triclinic Ta2SbPO6 (P1) was studied in ML-r2SCAN+U, where its elastic stiffness constant C11 equals 166 GPa.
tetragonal Cu2MgGeSe4 (I-42m) was studied in ML-r2SCANh, of the electrons alone, at long wavelengths, where its optical refractive index equals 2.82.
Al2TeS2 (I41md) was studied in ML-r2SCAN, where its maximum clamped-film piezoelectric constant e_31,f equals 0.149 C m⁻².
Within ML-r2SCAN, tetragonal NbMoHg2 (P4/mmm) is found to have a formation energy per atom including spin-orbit coupling of 0.16 eV per atom.
Within ML-r2SCAN+rVV10, orthorhombic Ca2Pd2Sn3 (Cmcm) is found to have a crystal binding energy relative to isolated atoms of 4.12 eV per atom.
Within ML-r2SCAN+U, orthorhombic Lu2NiO5 (P2_12_12_1) is found to have a saturation magnetization of 0.016 T.
CdMnTeO6 (P-31c) (at 300 K) was studied in ML-r2SCAN+U, where its constant-volume volumetric heat capacity ρc_v equals 2.52 MJ/(m³ K).
cubic PtSbSe (P2_13) was studied in ML-r2SCAN, where its Debye temperature from the mean lattice vibrational frequency equals 247 K.
Within ML-r2SCAN, trigonal V3CrIn2C2 (P3m1) is found to have an ω_p,max of 2.85 eV.
Within ML-r2SCAN with HSE06 band edges, Hf-site Fe in monoclinic HfMo2O8 (hafnium molybdate) (C2/c) (under the most favorable growth conditions for the defect) (remark: further charges may be stable) is found to have a charge-state +1 formation energy (E_F at the VB maximum) of 2.09 eV.
tetragonal Sr9Mn4Sn3Pd12 (P4/mmm) was studied in ML-r2SCAN, where its crystal binding energy relative to isolated atoms equals 3.77 eV per atom.
Within ML-r2SCAN, tetragonal Nd2MgGe2 (P4/mbm) is found to have a CIELAB lightness L* of 75.4.